According to ML-r²SCAN, Ca4 Gd1 Se5 [I4/mmm] has a B0 of 57 GPa. At the ML-r2SCAN+rVV10 level, the InGaP2(001) (P-4m2) [zincblende (100)]/Sr3SiO(100) (Pnma) interface (remark: this method failed a lab check) shows a work of separation of 1.62 J/m^2. According to ML-r2SCAN, quasi-harmonic to first order, Cr1 Cu2 Nb3 O8 [P-1] has a mean linear thermal expansion coefficient at 300 K from r2SCAN of 5.4 10⁻⁶/K. At the ML-r²SCAN level, the (001) surface plane of Au1 Ga4 Rh1 [Imma] shows a surface energy per unit area of 0.96 J/m^2. At the ML-r2SCAN+U and HSE06 level, H1 Mn1 O4 Pa1 [Pnma] shows a static dielectric constant ε0 of 18.4. According to ML-r2SCAN+U+rVV10, As1 O5 V1 [P2_1/c] has a static dielectric constant ε0 of 13.9. According to ML-HSE06, Ba2 O6 Pu1 Sn1 [Fm-3m] has a predicted Eg of 3.11 eV. According to an ML model of a dielectric-dependent hybrid + spin-orbit coupling, Sr0.5Pb0.5Sn0.75Ti0.25O3/Na0.5Ag0.5TaO3 on PbZr0.25Ti0.75O3(001) (remark: this method failed a lab check) has a band offset CBM(Na0.5Ag0.5TaO3) − CBM(Sr0.5Pb0.5Sn0.75Ti0.25O3) of -0.75 eV. According to ML-r²SCAN, amorphous Ge28As8Se36S28 (remark: a learned potential made the glass) has a total dielectric constant (electronic + ionic) of 7.9. At the ML-r2SCAN on a learned potential's paths level, V(Ag) migration in Ag5 La1 Sr4 [P4/mmm] (path: the easiest) shows an activation energy for migration of 0.72 eV. According to ML-r²SCAN, the RuZn3/InGaP2(110) interface has an interfacial energy of 0.81 J/m^2. At the ML-r2SCAN+U level, the (11-23) surface plane of Ge3 Mg1 Mn1 O8 [P6_3mc] (from the bulk band edges) shows an ionization potential of 6.10 eV. According to ML-r2SCAN+rVV10, the C(0001) (P6_3/mmc)/BiVO4(11-1) (C2/c) interface (remark: this method failed a lab check) has a work of separation of 0.30 J/m^2. According to ML-r²SCAN, the a-HfSiO4–crystalline W3TaN4 interface (remark: a learned potential made the glass; this method failed a lab check) has an EWF of 5.13 eV. According to ML-r²SCAN, ZrFeCoSi2 [I-4m2] has a B0 of 192 GPa. At the ML-r2SCAN+rVV10 level, Cu1 Rh1 [R-3m] shows a ΔEf of 0.03 eV per atom. At the ML-r²SCAN level, Pt1 Si3 Y2 [Fmmm] shows a plasma energy of 3.38 eV. At the ML-r²SCAN level, K2 Mn1 Rh2 S6 [C2/m] shows a ΔEf of -0.94 eV per atom. At the ML-HSE06 level, NaAgTiO3 [C2/m] (remark: without LO-TO splitting) shows a highest-frequency Γ mode without LO–TO splitting of 737 cm^-1. According to ML-r2SCAN with HSE06 band edges, the V(La) defect in lanthanum yttrium oxide [P2_1/m] (at the defect's most favorable μ limit) (remark: further charges may be stable) has a defect formation energy E^f for a mid-gap Fermi level of 2.59 eV. At the ML-r2SCAN+rVV10 level, the (211) surface of Sr2PdSiO6 [Fm-3m] shows an ionization potential of 5.96 eV. At the ML model of a dielectric-dependent hybrid + spin-orbit coupling level, β-Al1.25In0.5Ga0.25O3/β-Al0.5In0.25Ga1.25O3 on β-AlGaO3(001) (remark: this method failed a lab check) shows a band offset VBM(β-Al1.25In0.5Ga0.25O3) − VBM(β-Al0.5In0.25Ga1.25O3) of -0.13 eV. At the ML-r2SCAN+U level, Cs1 F8 In2 Mo1 [P-1] shows a mh of 2.93 m₀. According to ML-r²SCAN, La4Y17In15Co6Pt [R3m] has a plasma energy of 1.39 eV.